Estimates, from a fitted model

# ML-estimated band gap [eV]; ML-estimated Debye characteristic temperature [kelvin]; ML-estimated average volume per atom [Å³ per atom]
Cs₂AgBi₀.₃₆Sb₀.₆₄Br₆ 2.14, 139, 36.0
Nd₀.₄Tb₀.₆Br₃ (space group Cmcm) 4.19, 163, 30.0
Dy₃FeI₁₂ 2.36, 117, 40.2
Hf₂N₂Se 2.67, 376, 14.96
BaCo₂FeNiO₆ 1.54, 373, 12.04
Bi₀.₉Cr₀.₁Al₂S₄ 1.82, 256, 23.3
In₀.₅₃Ga₀.₄₇Bi₀.₀₂As₀.₉₈ 0.64, 271, 25.4
C₂Cs₂Te 3.04, 128, 33.5
La₃Ir₀.₁Os₀.₉O₇ 1.22, 375, 14.43
Sr5ScFe2AsO11 2.37, 409, 14.12
F₉GaN₃Sb₃ 4.09, 228, 15.68
CsIn5Zn3.99Hg0.01Te12 1.60, 165, 33.4
Bi₂MnS₄ 0.82, 190, 24.1
K₂O₁₁Ta₄ (space group Pnna) 3.96, 381, 13.99
CdGa₂Se₀.₁S₃.₉ 3.39, 279, 22.5
K₃Nd₃Pd₅S₉Se₄ 1.31, 222, 23.6
Zn0.7Mn0.3Ga2Se4 2.41, 248, 24.3
AgP₂S₆Sm (space group P2₁/c) 2.35, 236, 21.8
Cu₂Ge₂S₆Se₂Si 1.98, 286, 21.5
Al₃F₁₁Rb₂ 11.08, 451, 13.27
BBaCuNdO₅ 2.06, 406, 12.68
Hg₃K₂O₄ 2.50, 167, 18.84
Ga₂S₄Te 2.29, 248, 23.6
BaEu₂O₁₀Ti₃ (space group C222) 2.71, 456, 12.63
Au₂Cs₂S₄Si 3.10, 135, 28.6
NaB₁₄.₃Ga₀.₇ 1.36, 1092, 8.17
Ba₃InO₆Rh 2.10, 329, 15.73
Rb2TaCuAgS5 2.49, 179, 26.2
Ba₁.₄₆₄Cd₀.₃H₂.₅₂₉I (space group P3̄m1) 3.16, 191, 23.6
Li₂O₆SeSi 5.45, 604, 10.05
In₀.₂₅Al₀.₇₅N 3.98, 693, 11.52
Ga₄PbS₁₁Sb₂Tl₂ 2.06, 201, 25.1